Surrogate-model predictions

Calculations on monoclinic ZrTe₃(101̄) on top of cubic CoAl(110) with ML-predicted r2SCAN+rVV10 yield a work of interfacial separation of 1.71 J m⁻².
Calculations on Pm-3m Na3OCl(100) on P63cm GdInO3(10-10) with ML-predicted r2SCAN+rVV10 yield a work of interfacial separation of 2.06 J m⁻².
With ML-predicted r2SCAN+rVV10, we obtain for cubic KTaO₃(100) on top of cubic CaO(100) a work of interfacial separation of 0.37 J m⁻².
Calculations on cubic VRh₃(110) on top of cubic Y₂O₃(110) with ML-predicted r2SCAN+rVV10 (remark: this method failed a lab check: work of separation) yield a work of interfacial separation of 2.6 J m⁻².
With ML-predicted r2SCAN+rVV10, we obtain for cubic TbAs(100) on top of tetragonal Zr₂Si(211) a work of interfacial separation of 1.95 J m⁻².
Calculations on trigonal ZrTe₂(0001) on top of cubic Ni₃Si(110) with ML-predicted r2SCAN+rVV10 yield a work of interfacial separation of 1.85 J m⁻².
Calculations on tetragonal WSi₂(101) on top of hexagonal PtSb(101̄0) with ML-predicted r2SCAN+rVV10 yield a work of interfacial separation of 2.09 J m⁻².
Calculations on cubic ThTe(110) on top of hexagonal YSi₂(101̄1) with ML-predicted r2SCAN+rVV10 yield a work of interfacial separation of 1.75 J m⁻².
Calculations on cubic ScAl₃(111) on top of cubic Pb(100) with ML-predicted r2SCAN+rVV10 yield a work of interfacial separation of 1.31 J m⁻².
Calculations on cubic NbN(100) on top of orthorhombic TlI(001) with ML-predicted r2SCAN+rVV10 (remark: this method failed a lab check: work of separation) yield a work of interfacial separation of 0.71 J m⁻².
With ML-predicted r2SCAN+rVV10, we obtain for Fe(110) on TiC(001) (rock salt structure) (remark: this method has passed no lab check, and failed one on pairs that react) a work of separation (WoS) of 3.56 J m⁻².
Calculations on cubic Pd(110) on top of orthorhombic Cr₃C₂(100) with ML-predicted r2SCAN+rVV10 yield a work of interfacial separation of 4.71 J m⁻².